Output of a DFT surrogate for possibly hypothetical materials (not first-principles results)

ML-r²SCAN predicts that ordered LaRh<sub>2</sub>Ge<sub>1.5</sub>Si<sub>0.5</sub> (P-4m2) has a bulk elastic modulus of 142 GPa.
ML-r²SCAN+rVV10 gives Th<sub>3</sub>Sc<sub>3</sub>Si<sub>2</sub>Bi<sub>4</sub> (P-3m1) a bulk elastic modulus of 78 GPa.
ML-r²SCAN gives Al<sub>4</sub>Pd<sub>4</sub>Ga (I-42d) a bulk elastic modulus of 142 GPa.
ML-r²SCAN gives Ti<sub>3</sub>VZnIn<sub>2</sub>Ga<sub>3</sub>W<sub>2</sub> (Pmm2) a bulk elastic modulus of 139 GPa.
ML-r²SCAN predicts that Ni<sub>7</sub>PdPt<sub>4</sub> (P-1) has a bulk elastic modulus of 214 GPa.
ML-r²SCAN predicts that ScLu<sub>2</sub>Pd<sub>5</sub> (I4/mmm) has a bulk elastic modulus of 131 GPa.
ML-r²SCAN+U predicts that MgMnP<sub>2</sub>O<sub>7</sub> (P2<sub>1</sub>/c) has a bulk elastic modulus of 103 GPa.
ML-r²SCAN gives BaIrBi<sub>2</sub> (P2<sub>1</sub>/m) a bulk elastic modulus of 58 GPa.
ML-r²SCAN predicts that La2Ir4InGa3 (C2/m) has a bulk elastic modulus of 135 GPa.
ML-r²SCAN predicts that RuNiMo3 (C2/m) has a bulk elastic modulus of 277 GPa.
ML-PBEsol predicts that Zr<sub>28</sub>Ir<sub>14</sub>Pt<sub>6</sub>S<sub>21</sub> (Fmm2) has a bulk elastic modulus of 161 GPa.
ML-r²SCAN gives Sr<sub>2</sub>La<sub>21</sub>Ga<sub>9</sub>Ru<sub>2</sub> (P3m1) a bulk elastic modulus of 36.8 GPa.
ML-r²SCAN predicts that Ni<sub>3</sub>InTe<sub>2</sub> (I4/mmm) has a bulk elastic modulus of 71 GPa.
ML-r²SCAN+U predicts that Ni2CoV2O8 (Cmce) has a bulk elastic modulus of 140 GPa.
ML-r²SCAN gives Pb3Ru4O14 (R-3m) a bulk elastic modulus of 154 GPa.
ML-r²SCAN predicts that Y<sub>2</sub>CuSb<sub>4</sub> (P-4m2) has a bulk elastic modulus of 71 GPa.